Estimates from a network trained on simulations for possibly hypothetical materials (not simulated directly)

We ran ML-r2SCAN on potassium hexahydroxoplumbate(IV) in R-3, #148 and found that its vibrational Helmholtz energy A_vib at 200 K is 143.1 meV atom⁻¹.

We ran ML-r2SCAN on Cs4KF5 in I4/m and found that its cell volume per atom is 25.7 Å³ per atom.

We ran ML-r2SCAN on CaY2Ge2O8 in P-3, #147 and found that its E_ZPE is 67.5 meV atom⁻¹.

When Lu2TlSi3O9 in P2_1, #4 is calculated with ML-r²SCAN+U, the electron DOS effective mass is 2.9 m_0.

We ran ML-r2SCAN on Li4PtGeO6 in C2, #5 and found that its transverse speed of sound is 3.34 km/s.

When neptunium dioxide in Fm-3m, #225 is calculated with ML-r²SCAN and HSE06, the real part of the refractive index is 2.27.

We ran ML-r2SCAN on BaAg8Hg3S2O6 in P2_12_12_1, #19 and found that its elastic modulus is 33.4 GPa.

When RhPd2Cu5 in I4/mmm, #139 is calculated with ML-r2SCAN, the stiffness coefficient c66 is 61.2 GPa.